Rough figures, taken from calculations and perturbed at random.

As for a F_O-Sc_Mg pair in magnesium monoxide, the binding energy for n-type limit, EF = Ec (positive if bound) with approximate HSE comes out at 0.5 eV.
Entry for a Si_Hf-Ti_Hf pair in baddeleyite-type hafnium(IV) oxide: approximate PBE0 binding energy for Si_Hf^{0} + Ti_Hf^{-} -> (Si_Hf-Ti_Hf)^{-} (positive if bound) = about 0.23 eV.
The approximate PBE0 transition level ε(0/2-) measured from the VBM for an Al_Hf-H_i pair in polar orthorhombic hafnium(IV) oxide (Pca21) is 4.95 eV.
The short answer is that the approximate r2SCAN (VASP, on a learned potential's structure, cutoff ev: 450, mesh ang: 32, semicore: True) segregation energy per point defect for the Mo Σ9(221) GB with interstitial S at site 1 is about -3.00 eV.
For a system consisting of the InxGa1−xAs (x = 0.3125)/In0.5Al0.125Ga0.375As0.6875Sb0.3125 interface on a (001) InP substrate, the approximate HSE06+SOC barrier height for electrons going from the first layer to the second layer is about 0.29 eV.
Checked the approximate r²SCAN Ea for diffusion for vacancy-assisted diffusion of substitutional ruthenium on aluminum sites in aluminium and got about 2.6 eV.
The predicted binding energy for EF = Ev + Eg/2 (positive if bound) for an Al_Hf-La_Zr pair in ordered Hf0.5Zr0.5O2 (Pc, chemically ordered alloy) (remark: Al_Hf–La_Zr can rearrange into a lower defect), using approximate HSE, is 0.0 eV.
Applied to a MoxW1−xSe2 (x = 0.25)/PtTeSe van der Waals heterostructure, approximate r2SCAN+rVV10 with HSE06 band edges gives the barrier height for electrons going from the bottom layer to the top layer as 0.93 eV.
The approximate r²SCAN prediction for the upper limit of the migration energy for three-dimensional diffusion of vacancy-assisted diffusion of substitutional yttrium on lanthanum sites in hexagonal lanthanum sesquioxide (P-3m1, 3- charge state) is about 1.87 eV.
For a system consisting of a Ti_Hf-O_i pair in o-hafnium(IV) oxide (Pca21), the approximate HSE metastable transition level ε(-/2-) measured from the VBM is 1.88 eV.
For reference, the approximate r2SCAN+rVV10 with HSE06 band edges barrier height for holes going from the bottom layer to the top layer for a SnS2/WS2 van der Waals heterostructure (remark: this method failed a lab check: barrier for holes) is 1.37 eV.
Note on cobalt containing dissolved strontium at 400 kelvin: E_seg at the most stable site with approximate r²SCAN is -3.5 eV.
If approximate r²SCAN is used for Na as an interstitial at the interface of Si on Si0.75Ge0.25(001) (1.66×10¹⁴ per cm²) (remark: the alloy is an ordered stand-in), the resulting segregation energy from bulk Si0.75Ge0.25 is about 0.0 eV.
The value we adopt for the approximate r²SCAN energy barrier for migration along [0 0 1] of As migration by the vacancy mechanism in Si3N4 (P63/m, β-phase, on N's site, paired with a vacancy of N, charge +1) is 5.22 eV.
Q: What is the approximate HSE transition level ε(3+/2+) measured down from the CBM for a C_Al-Ca_Al pair in α-aluminum(III) oxide (R-3c) (remark: the host may rearrange around C_Al–Ca_Al(+2))? A: 7.45 eV.
The approximate HSE06 (Ansatz, unrelaxed) result for the change in electron Schottky barrier height of As_Si on the film side of the a-Ti0.50(Si,Ge)0.50/Si0.5Ge0.5 contact (wide sample 3, site 7, neighbors: 7 Ti + 2 Ge + 1 Si) is 0.1 eV.
The table lists the approximate r2SCAN+rVV10 with HSE06 band edges barrier height for electrons going from the bottom layer to the top layer for a MoTe2/InSe van der Waals heterostructure as about 0.7 eV.
